{"compound": "TaCa2N3", "space_group": "P-1, no. 2", "method": "ML-r2SCAN meta-GGA", "remark": "without LO-TO splitting", "highest optical phonon frequency at Γ [cm⁻¹]": 886}
{"compound": "MgNa4Si2Se6", "space_group": "C2, no. 5", "system": "neutral vacant Se site, Se-rich", "method": "ML-r2SCAN meta-GGA", "energy of formation [eV]": 2.74}
{"compound": "1L-GeS on an Al(110) electrode", "method": "ML-r²SCAN+rVV10 with HSE06 band edges", "remark": "this method failed a lab check", "Schottky barrier Φ_n [eV]": 0.88}
{"compound": "VTi3O6", "space_group": "R3, no. 146", "method": "ML-r2SCAN meta-GGA", "modulus of rigidity (G) [GPa]": 85}
{"compound": "ScAsTe", "space_group": "P4/nmm, no. 129", "method": "ML-HSE06 hybrid DFT", "estimated band gap E_g [eV]": 0.00}
{"compound": "amorphous Si0.77Ba0.23O0.19N1.06", "method": "ML-r²SCAN with HSE06's shift", "remark": "a learned potential made the glass; this method failed a lab check", "estimated E_g (Tauc) [eV]": 4.02}
{"compound": "bcc tantalum metal", "system": "dilute-limit V incorporation", "method": "ML-r2SCAN meta-GGA", "solution energy relative to the elemental solute [eV]": 0.31}
{"compound": "LuSi on an AlGaSb2(110) substrate", "method": "ML-r²SCAN with HSE06 band edges", "remark": "this method failed a lab check", "Schottky barrier Φ_n [eV]": 0.34}